melt-quenched amorphous Si0.7Hf0.3Ox
functional: ML-r²SCAN+rVV10
remark: a learned potential made the glass
energy of formation ΔEf: -3.15 eV/atom